- amorphous In11Te54Si25Se10: ML-r2SCAN+rVV10 (remark: a learned potential made the glass) E 19.1 GPa
- Cr solute in hcp Co at 850 K: ML-r2SCAN segregation free energy at grain boundaries (ΔF_seg) -0.17 eV
- NbTiMgBr10 (space group P2_1/c): ML-r2SCAN+rVV10 hole mass 11.9 m_e
- In3Nb6LiBa4N16 (space group R3m): ML-r2SCAN (remark: without LO-TO splitting) maximum zone-center phonon frequency (no LO-TO splitting) 868 cm^-1
- Ac12Si2GeS24 (space group P-1): ML-HSE06 estimated energy gap 2.97 eV
- C3H5N5O6 (space group P-1), Ho_N: ML-r2SCAN with HSE06 band edges (remark: further charges may be stable; 4f levels left out) (0/1+) level relative to the valence band maximum 1.13 eV
- LaMn21Nb7Ni3Mo14 (space group P-3m1): ML-r2SCAN bulk modulus K 144 GPa
- V (110) on top of CaMoO4 (001): ML-r2SCAN+rVV10 with HSE06 band edges electron injection barrier 0.57 eV
- CaPtIn (space group Pnma), (122) surface: ML-r2SCAN work function Φ 3.48 eV
- Ir3Sc2Ge5 (space group I-43m): ML-r2SCAN bulk modulus K 156 GPa
- IrN6F (space group Pnma): ML-r2SCAN (remark: without LO-TO splitting) maximum zone-center phonon frequency (no LO-TO splitting) 2383 cm^-1
- a-Si-Ti-Sr-O-N (cation ratio Si:Ti:Sr = 62:24:14, N/(N+O) = 0.15): ML-r2SCAN (remark: a learned potential made the glass) formation energy per atom (ΔEf) -2.72 eV/atom
- Co2In12S9Br4Cl9 (space group C2/c): ML-r2SCAN+rVV10 (remark: without LO-TO splitting) maximum zone-center phonon frequency (no LO-TO splitting) 352 cm^-1
- ZnSHBr (space group P6_3mc): ML-r2SCAN+rVV10 estimated energy gap 3.36 eV
- Cu7Mg3EuAs5 (space group Fddd): ML-r2SCAN direction-averaged coefficient of linear thermal expansion (CLTE) at 300 K 17.9 ppm/°C
- NiAl (110) on top of LaInO3 (100): ML-r2SCAN+rVV10 (remark: this method failed a lab check) interfacial work of separation 1.80 J m⁻²
- Tl (0001) on top of Y2SiO5 (001): ML-r2SCAN+rVV10 (remark: this method failed a lab check) interfacial work of separation 0.59 J m⁻²
- calcium monophosphide (space group P-62m), Vac_P: ML-r2SCAN+rVV10 with HSE06 band edges (remark: further charges may be stable) (0/1+) level relative to the valence band maximum 0.70 eV
- RhNi3Nb2Zr3(100) slab (space group Cmmm): ML-r2SCAN work function Φ 4.06 eV
- Ti2NbTaLa (space group I-4m2): ML-r2SCAN shear modulus μ 25.0 GPa
- C15H15FSe6 (space group P2_1): ML-r2SCAN+rVV10 CBM effective mass 4.1 m_e
- Pt3Sn(111) on Sr-ended SrHfO3(101) (orthorhombic perovskite structure): ML-r2SCAN+rVV10 with HSE06 band edges electron injection barrier 2.94 eV
- LaBa2SbO6 (space group R-3), T = 300 K: ML-r2SCAN κL (isotopically pure) 1.18 W/m·K
- a-Hf-Sr-O-N (cation ratio Hf:Sr = 87:13, N/(N+O) = 0.21): ML-r2SCAN (remark: a learned potential made the glass) static k value 19.9
- Mg9O17 (space group P-1): ML-HSE06 optical permittivity ε_opt 2.78
- SrF2 (111) (Fm-3m)/YOF (0001) (R-3m) interface: ML-r2SCAN+rVV10 (remark: this method failed a lab check) interfacial work of separation 0.86 J m⁻²
- rhenium (space group P6_3/mmc), dilute Cu solute: ML-r2SCAN solution energy referenced to the solute's elemental chemical potential 0.74 eV
- LiNi2AtO6 (space group R3): ML-r2SCAN+U formation energy from the elements -1.01 eV/atom
- NdHF10B2 (space group P2_1/m), interstitial H (H_i) diffusion, ion charge: 1, path: the easiest: ML-HSE06 on a learned potential's paths migration barrier 0.24 eV
- Ga2Pt3(11-20) slab (space group P-3m1): ML-r2SCAN work function Φ 5.04 eV
- MoRhCa2O6 (space group P2_1/c): ML-r2SCAN+U and HSE06 low-frequency dielectric constant 24.4
- amorphous Ga23Ba7Se70: ML-r2SCAN+rVV10 (remark: a learned potential made the glass) mass per unit volume 4.65 g/cm^3